These calculated values have been blurred a little, so none is exact

According to approximate HSE06, the Cu–C complex (Cu_i–C_O) in quartz (silicon(IV) oxide) (space group P3_221, trigonal) (remark: the host may rearrange around C_O–Cu_i(-3); C_O–Cu_i(-3) may not be converged; the host may rearrange around Cu_i(-1)) has a binding energy of the complex for (C_O–Cu_i)³⁻ from C_O²⁻ + Cu_i⁻ (positive = bound) of 0.29 eV.
According to approximate HSE06, the Te–S complex (Te_Si–S_Si) in elemental silicon-I has a binding energy of the complex for neutral defects (positive = bound) of 1.79 eV.
At the approximate HSE06 level, the vacancy–Ga complex (V_C–Ga_Si) in 4H-carborundum shows a binding energy of the complex for (Ga_Si–V_C)⁺ from Ga_Si⁻ + V_C²⁺ (positive = bound) of 2.25 eV.
According to approximate HSE06, Ga on Si's site next to interstitial F in zinc-blende SiGe (space group F-43m) (an ordered alloy) (remark: Ga_Si–F_i can rearrange into a lower defect; F_i can rearrange into a lower defect) has a binding energy of the complex for (Ga_Si–F_i)²⁻ from Ga_Si⁻ + F_i⁻ (positive = bound) of -0.35 eV.
At the approximate HSE06 level, a vacancy of La next to a vacancy of O in rhombohedral LaAlO3 (space group R-3c) shows a binding energy of the complex for (V_La–V_O)⁰ from V_La²⁻ + V_O²⁺ (positive = bound) of 1.27 eV.
According to approximate HSE06, the Ca–C complex (Ca_Zr–C_O) in monoclinic zirconium(IV) oxide (space group P2_1/c, monoclinic) (remark: C_O(+6) may not be converged) has a binding energy of the complex for (C_O–Ca_Zr)⁴⁺ from C_O⁶⁺ + Ca_Zr²⁻ (positive = bound) of 3.14 eV.
According to approximate HSE06, the vacancy–In complex (V_N–In_Ga) in α-gallium mononitride has a binding energy of the complex for neutral defects (positive = bound) of 0.34 eV.
At the approximate HSE06 level, B on Ga's site next to Ga on As's site in zinc-blende GaAs (space group F-43m) (remark: B_Ga–Ga_As can rearrange into a lower defect) shows a binding energy of the complex for (B_Ga–Ga_As)⁻ from B_Ga⁰ + Ga_As⁻ (positive = bound) of -0.07 eV.